Estimates for ideal, clean interfaces

Q: What does surrogate r2SCAN+rVV10 give for MgAu(111) on Pt2Si(112)?
A: The work of interfacial separation is 2.55 J m-2.

Q: What does surrogate r2SCAN+rVV10 give for Fm-3m Au(111) on P-421c Pd4Se(110)?
A: The work of interfacial separation is 2.68 J m-2.

Task: estimate the surrogate r2SCAN+rVV10 result for ThTe(100) on CdSnP2(100) (remark: this method failed a lab check: work of separation).
Answer: work of interfacial separation 2.79 J m-2

Task: estimate the surrogate r2SCAN+rVV10 result for MgAu(111) on RbLuS2(10-14) (remark: this method failed a lab check: work of separation).
Answer: work of interfacial separation 0.75 J m-2